{"compound": "orthorhombic Ba2Zr4Si6Ge3As3", "space_group": "Fmm2", "system": "(100) surface", "method": "ML-r2SCAN+rVV10", "vacuum work function [eV]": 3.83}
{"compound": "film of P4/nmm AgLaOS (001) on F-43m GaN (100)", "method": "ML-r2SCAN+rVV10", "remark": "this method failed a lab check", "interface separation energy [J/m^2]": 2.36}